Machine-learning estimates, not calculations

monoclinic HfO2 [P21/c], N interstitial complexed with a substitutional Al impurity at the Hf site | surrogate HSE06 (remark: shallow levels aren't counted) | (4+/2+) CTL below the CBM: 5.26 eV
4H-SiC, substitutional S impurity at the Si site complexed with a substitutional Be impurity at the Si site | ML-estimated HSE06 | pairing energy (positive if bound) for E_F = E_v + E_g/2: 2.11 eV
alpha-Al2O3 [R-3c], Mg on Al's site next to interstitial K | ML-HSE06 | pairing energy (positive if bound) for Mg_Al^+ + K_i^+ → (Mg_Al–K_i)^2+: 0.23 eV